Machine-learning estimates, not calculations

Formula  Method  Remark  W$_{sep}$ [J/m2]
CuAl$_{2}$ (110) deposited on BaMg$_{2}$P$_{2}$ (0001)  estimated r2SCAN+rVV10  this method failed a lab check: work of separation  1.15
Mo$_{3}$Ga (100) deposited on MoB (001)  estimated r2SCAN+rVV10  -  4.67
CdTe (111)B deposited on K$_{2}$Pt (111)  estimated r2SCAN+rVV10  -  0.79
Ni$_{2}$Si (001) deposited on PtSe$_{2}$ (0001)  estimated r2SCAN+rVV10  -  1.28